{"formula": "CaAg2GeSe2S2", "sg": "Fmm2", "xc": "ML-DFT-r2SCAN", "r²SCAN bandgap excluding SOC [eV]": 0.7}
{"formula": "KLaSe2", "sg": "P-62m", "xc": "ML-DFT-r2SCAN", "r²SCAN bandgap excluding SOC [eV]": 2.5}
{"formula": "ZnH2", "sg": "Pbcn, No. 60", "xc": "ML-DFT-r2SCAN", "r²SCAN bandgap excluding SOC [eV]": 3.0}
{"formula": "Si4H2F2N2O3", "sg": "P212121, No. 19", "xc": "ML-DFT-r2SCAN", "r²SCAN bandgap excluding SOC [eV]": 6.2}
{"formula": "K4BaV2Se8", "sg": "R3c, No. 161", "xc": "ML-DFT-r2SCAN", "r²SCAN bandgap excluding SOC [eV]": 1.3}
{"formula": "Pb2Lu2O7", "sg": "Fd-3m, No. 227", "xc": "ML-DFT-r2SCAN", "r²SCAN bandgap excluding SOC [eV]": 1.2}
{"formula": "ZnCl2", "sg": "Pnma, No. 62", "xc": "ML-DFT-r2SCAN", "r²SCAN bandgap excluding SOC [eV]": 4.8}
{"formula": "InSrBrS2", "sg": "P4/mmm", "xc": "ML-DFT-r2SCAN", "r²SCAN bandgap excluding SOC [eV]": 0.6}
{"formula": "Zr2O(SO4)", "sg": "P-421c, No. 114", "xc": "ML-DFT-r2SCAN", "r²SCAN bandgap excluding SOC [eV]": 2.5}
{"formula": "(ClO2)BF6", "sg": "P2/c, No. 13", "xc": "ML-DFT-r2SCAN", "r²SCAN bandgap excluding SOC [eV]": 3.4}
{"formula": "PtS6Br2", "sg": "P-1, No. 2", "xc": "ML-DFT-r2SCAN", "r²SCAN bandgap excluding SOC [eV]": 1.6}
{"formula": "K4Sr3UO12", "sg": "P63/m", "xc": "ML-DFT-r2SCAN", "r²SCAN bandgap excluding SOC [eV]": 0.9}
{"formula": "Os16H21BrO", "sg": "P21, No. 4", "xc": "ML-DFT-r2SCAN", "r²SCAN bandgap excluding SOC [eV]": 0.5}
{"formula": "BaAg2Se2", "sg": "I41/amd", "xc": "ML-DFT-r2SCAN", "r²SCAN bandgap excluding SOC [eV]": 2.3}
{"formula": "Cu2C3N3H3I2", "sg": "Cmc21, No. 36", "xc": "ML-DFT-r2SCAN", "r²SCAN bandgap excluding SOC [eV]": 1.2}
{"formula": "Ba2InSbO6", "sg": "C2/m, No. 12", "xc": "ML-DFT-r2SCAN", "r²SCAN bandgap excluding SOC [eV]": 2.0}
{"formula": "C12H11CrBrN3O", "sg": "P-1, No. 2", "xc": "ML-DFT-r2SCAN", "r²SCAN bandgap excluding SOC [eV]": 2.0}
{"formula": "BaTiWO6", "sg": "P-31c, No. 163", "xc": "ML-DFT-r2SCAN", "r²SCAN bandgap excluding SOC [eV]": 3.3}
{"formula": "Ge2H9C17BrN6", "sg": "C2/c, No. 15", "xc": "ML-DFT-r2SCAN", "r²SCAN bandgap excluding SOC [eV]": 2.0}
{"formula": "LuSbO4", "sg": "P21, No. 4", "xc": "ML-DFT-r2SCAN", "r²SCAN bandgap excluding SOC [eV]": 2.9}
{"formula": "C3H10ClN3S", "sg": "P-1, No. 2", "xc": "ML-DFT-r2SCAN", "r²SCAN bandgap excluding SOC [eV]": 4.3}
{"formula": "ZnGaBi3O7", "sg": "Cmme, No. 67", "xc": "ML-DFT-r2SCAN", "r²SCAN bandgap excluding SOC [eV]": 2.0}
{"formula": "TlRb2HgCl5", "sg": "Immm, No. 71", "xc": "ML-DFT-r2SCAN", "r²SCAN bandgap excluding SOC [eV]": 2.6}
{"formula": "MgZn3Te4", "sg": "P-43m, No. 215", "xc": "ML-DFT-r2SCAN", "r²SCAN bandgap excluding SOC [eV]": 2.0}
{"formula": "CsKBeCl4", "sg": "P21/m, No. 11", "xc": "ML-DFT-r2SCAN", "r²SCAN bandgap excluding SOC [eV]": 6.3}
{"formula": "K4Rb2ZnSn3Ge2Te12", "sg": "Pmn21, No. 31", "xc": "ML-DFT-r2SCAN", "r²SCAN bandgap excluding SOC [eV]": 1.3}
{"formula": "AgSCP", "sg": "C2/c, No. 15", "xc": "ML-DFT-r2SCAN", "r²SCAN bandgap excluding SOC [eV]": 1.7}
{"formula": "KLiTiO3", "sg": "Cmcm", "xc": "ML-DFT-r2SCAN", "r²SCAN bandgap excluding SOC [eV]": 3.9}
{"formula": "C8H20AlN3", "sg": "P21, No. 4", "xc": "ML-DFT-r2SCAN", "r²SCAN bandgap excluding SOC [eV]": 4.6}
{"formula": "Ba3Te2S", "sg": "P-3m1, No. 164", "xc": "ML-DFT-r2SCAN", "r²SCAN bandgap excluding SOC [eV]": 1.9}
{"formula": "Cs2KRhCl6", "sg": "Fm-3m", "xc": "ML-DFT-r2SCAN", "r²SCAN bandgap excluding SOC [eV]": 2.1}
{"formula": "BaYMgS3Br2", "sg": "C2/m, No. 12", "xc": "ML-DFT-r2SCAN", "r²SCAN bandgap excluding SOC [eV]": 1.8}